These calculated values have been blurred a little, so none is exact

At the approximate HSE06 level, F at an O site beside C on the O site in alpha-Al2O3 (R-3c) shows a (+2/+1) level measured from the valence band maximum of 3.07 eV.
At the approximate HSE06 level, In occupying one Sn site in the first coordination shell of one In atom in place of a host Sn atom in α-SnO (P4/nmm) shows a binding energy (positive if they attract) (In_Sn(-1) + In_Sn(-1) → In_Sn–In_Sn(-2)) of -0.11 eV.
At the approximate HSE06 level, Lu on Hf's site next to Nb on Hf's site in monoclinic HfO2 (P21/c) shows a binding energy of the pair in charge state 0 of 0.37 eV.
According to approximate r2SCAN, Mn(i)(+2) in InP (zinc-blende, unpaired electrons: 5) has an energy barrier for diffusion (excluding formation) (in all three dimensions) of 0.79 eV.
At the approximate HSE06 level, Si on Hf's site next to Sr on Hf's site in HfZrO4 (Pc) (an ordered alloy) shows a binding energy (positive if they attract) (Fermi level at mid-gap) of 0.96 eV.
According to approximate HSE06, a vacancy on the Zn sublattice directly beside the V_Zn defect in crystalline InGaZnO4, with Ga and Zn ordered in rows (remark: v_Zn–v_Zn(0) can rearrange into a lower defect; v_Zn–v_Zn can rearrange into a lower defect; the host may rearrange around v_Zn(0)) has a neutral binding energy of 1.81 eV.
According to approximate HSE06, the In_Ga-Mg_Ga pair in beta-Ga2O3 (C2/m) has a binding energy of the pair in charge state -1 of 0.2 eV.
At the approximate r2SCAN level, P(i) in the -1 charge state in GaN (wurtzite) (remark: In r2SCAN a form with the displaced host atom further from the guest, or the host further rearranged, lies up to 0.5 eV below the lowest compact form) shows an activation energy for migration (within the (0 0 1) plane) of 1.57 eV.
At the approximate HSE06 level, a complex of As replacing a Ga atom and a vacancy on the Ga site in zinc-blende GaAs (remark: As_Ga–v_Ga(+1) can rearrange into a lower defect; As_Ga–v_Ga can rearrange into a lower defect; v_Ga can rearrange into a lower defect) shows a binding energy of the +1 complex of 1.35 eV.
According to approximate HSE06, the N_O-W_In complex in bixbyite In2O3 has an energy of the +4/+2 transition above the valence band top of 0.3 eV.
At the approximate r2SCAN level, Zn atom at an interstitial site, q = +2 in GeO2 (P3121) (α-quartz) shows a migration barrier (along [0 0 1]) of 0.42 eV.
According to approximate r2SCAN, interstitially diffusing Zn in charge state +2 in Si2N2O (orthorhombic) has a migration barrier (along [0 0 1]) of 0.59 eV.
According to approximate HSE06, the nearest-neighbour configuration of the C_Si substitutional defect and the Al-on-Si substitution in 3C-SiC (F-43m) (remark: Al_Si(0) may not be converged) has a binding energy (positive if they attract) (between neutral defects) of 0.57 eV.
According to approximate r2SCAN, W_Co with a neighbouring V_Co in CoSi2 (Fm-3m) (fluorite-type) has a migration barrier (in all three dimensions) of 2.92 eV.
According to approximate r2SCAN, substitutional Sc on the Ti sublattice diffusing with a Ti vacancy carrying total charge -5 in TiO2 (anatase) (remark: The guest and the vacancy have formal charges of one sign, so they may repel, and be kept together only by the definition) has a kinetic barrier to long-range diffusion (within the (1 0 -1) plane) of 2.25 eV.
According to approximate HSE06, a nearest-neighbor pair of a Sn atom occupying a Ge site and As in place of one Si atom in SiGe, ordered as zinc blende (the real alloy is random) (remark: As_Si–Sn_Ge(+1) can rearrange into a lower defect; Sn_Ge(0) can rearrange into a lower defect) has a neutral-state association energy of 0.32 eV.
At the approximate HSE06 level, a nearest-neighbor pair of Y in place of one Zr atom and substitutional Hf on the Zr sublattice in monoclinic ZrO2 (P21/c) shows a pair binding energy for a Fermi level at mid-gap of 0.35 eV.
According to approximate r2SCAN, the +2 state of the interstitial Zr atom in WSe2 (bulk 2H, unpaired electrons: 2) (remark: r2SCAN's barrier changed by -0.15 eV from the smaller supercell to the larger, so it may not be converged in the cell's size) has a migration enthalpy (within the (0 0 1) plane) of 1.05 eV.
According to approximate HSE06, Ge substituting for C and Ge on the C sublattice side by side in cubic diamond (C) has a binding energy when E_F lies at mid-gap of -2.56 eV.
According to approximate HSE06, Mo atom at an interstitial site in charge state +1 in WS2 (bulk 2H, unpaired electrons: 5) (remark: r2SCAN's barrier changed by -0.10 eV from the smaller supercell to the larger, so it may not be converged in the cell's size) has an activation energy for migration (within the (0 0 1) plane) of 0.62 eV.
According to approximate HSE06, a complex of substitutional Au on the Si site and In on the Si sublattice at nearest-neighbour separation in c-Si has a complex binding energy, Au_Si(-1) + In_Si(-1) → Au_Si–In_Si(-2) of 0.4 eV.
According to approximate HSE06, a Mg atom occupying a B site next to Mg substituting for B in BN (F-43m) has a -1/-2 charge-state transition energy above the VBM of 1.47 eV.
At the approximate HSE06 level, carbon on the nitrogen site paired with silicon on the aluminum site in w-AlN shows a binding energy (positive if they attract) (C_N(+1) + Si_Al(+1) → C_N–Si_Al(+2)) of -0.18 eV.
At the approximate HSE06 level, Zn vacancy in ZnTe (F-43m) shows a 0/-1 level, VBM-referenced of 0 eV.